We used a machine-learned model to estimate what the named method would give for every value below; these are not calculations or measurements. Some random noise has been added.

Going by ML-HSE06, the trapping energy (energy released when the neutral cluster binds one more neutral interstitial) for the Nb_i defect bound to a dopant-vacancy complex of composition Te3V in germanium should be 1.4 eV.
As for a single Ga atom replacing Ge and the Ba-on-Ge substitution side by side in Ge (Fd-3m), the pair binding energy (energy of the isolated neutral defects minus that of the neutral pair) with ML-HSE06 comes out at 0.2 eV.
The binding energy (separated minus paired, all defects neutral) obtained with ML-HSE06 for a complex of Li at a site normally held by Ge and Re on the Ge sublattice at nearest-neighbour separation in Ge (Fd-3m) is 1.4 eV.
The ML-HSE06 result for the pairing energy (isolated neutral defects minus neutral pair, positive if bound) of the nearest-neighbour pair of a single Mn interstitial and Ti substituting for Si in silicon is 1.50 eV.
Here the neutral-interstitial binding energy for a vacancy with four As on neighbouring lattice sites in Si after capturing a single Ta interstitial is given by ML-HSE06 as 1.06 eV.
In this work, the total neutral-cluster binding energy for the vacancy-dopant cluster Sn2Be2V in germanium at the ML-HSE06 level is 2.6 eV.
System: a vacancy decorated with two B and two N on adjacent substitutional sites in Ge; functional: ML-HSE06; total binding energy (neutral cluster relative to all its separate neutral parts, positive if bound): about 3.67 eV.
Result for an extra Na atom between lattice sites attached to the dopant-decorated vacancy In4V in Si (remark: all defects neutral), ML-HSE06 level, stepwise interstitial binding energy: about 1.2 eV.
The ML-HSE06 prediction for the total binding energy of a monovacancy with one Sn and three Be substituted in its first shell in silicon (remark: all defects neutral) is 5.25 eV.
Question: For a single La atom replacing Ge and the Zr_Si substitutional defect in adjacent positions in the SiGe lattice (remark: all defects neutral), what is the pairwise binding energy in ML-HSE06? Answer: 2.52 eV.
The ML-HSE06 result for the binding energy of the added interstitial of an interstitial N atom bound to a dopant-vacancy complex of composition Bi2V in Si (remark: all defects neutral) is 2.4 eV.
